A fitted model's guesses for known or invented materials (not first-principles results)

ML-r²SCAN gives a Ta<sub>3</sub>Sn contact on Ge (110) a specific interfacial energy of 0.74 J/m^2. ML-r²SCAN gives a Co contact on InAs (001) a specific interfacial energy of 1.71 J/m^2. ML-r²SCAN predicts that a MgLa contact on N-terminated diamond (111) has a specific interfacial energy of 3.29 J/m^2. ML-r²SCAN gives Ni3Ge on diamond(001) a specific interfacial energy of 3.78 J/m^2.